At the ML-DFT-r2SCAN level, Ra4SrAu2O8 (space group I4/mmm, no. 139) shows an effective mass of conduction electrons within the a–b plane of 0.44 m_e. At the ML-r2SCAN+rVV10 shifted to the HSE06 gap level, FrKSe3 (space group Cmc21, no. 36) shows a refractive index nc at 589 nm of 2.63. At the ML-DFT-r2SCAN level, Rh2Mg8Sb (space group C2/m, no. 12) shows a reflectance at 550 nm of 57.2 %. According to ML-DFT-r2SCAN, Y3Al2Ge4 (space group C2/m, no. 12) has an energy width ΔE of the hyperbolic window of 0.000 eV.